Machine-learning estimates, not calculations

Compound	Functional	Remark	Result
Cu3Au(111) on CaTiO3(001) (orthorhombic perovskite structure)	ML-r²SCAN+rVV10	this method failed a lab check: a work of adhesion's change between two substrates	work of interfacial separation per unit area 0.88 J/m2
Rh2P(111) on WC(10-11)	ML-r²SCAN+rVV10	-	interface separation energy 3.61 J/m2
Ho2O2Se(0001) on hexagonal BN(0001)	ML-r²SCAN+rVV10	-	interface separation energy 0.26 J/m2
NbGa3(101) on NaCl(100)	ML-r²SCAN+rVV10	this method failed a lab check: work of separation	interface separation energy 0.37 J/m2
Fm-3m Pt(110) on Fm-3m NaI(110)	ML-r²SCAN+rVV10	this method failed a lab check: work of separation	interface separation energy 1 J/m2
KCuO2(110) on BaPbO3(110)	ML-r²SCAN+rVV10	-	interface separation energy 0.64 J/m2
NdB6(111) on Pb(110)	ML-r²SCAN+rVV10	-	interface separation energy 0.83 J/m2
P6/mmm LaZn5(10-10) on P4/mmm Ba2Nb5O9(001)	ML-r²SCAN+rVV10	-	interface separation energy 1.95 J/m2